| Compound | Symmetry | Method | Electron effective mass [m0] |
|---|---|---|---|
| Sr3BaSi2O8 | P-1 | ML-r2SCAN | 0.49 |
| Ba4Ra4Sb5Ir5O27 | C2/c | ML-r2SCAN | 2.06 |
| Ba2PdTiO5 | P4/mmm | ML-r2SCAN+rVV10 | 0.78 |
| Cs2HfO4 | Cmcm | ML-r2SCAN | 1.63 |